Machine-learning estimates, not calculations

C (Fd-3m), S hopping via vacancies, diamond-cubic, on C's site, paired with a vacancy of C, charge +1
functional: ML-HSE06
activation energy for migration: 8.15 eV

monoclinic HfO2, vanadium hopping between interstitial positions, doubly positive
functional: ML-predicted r2SCAN
migration barrier: 2.87 eV

germanium, diffusing Hf interstitials with charge +1
functional: ML-predicted HSE06
long-range migration barrier: 1.91 eV

SiC (F-43m), Cd migration by the vacancy mechanism, 3C, on C's site, paired with a vacancy of C, charge -1
functional: estimated r2SCAN
rate-limiting migration barrier: 5.27 eV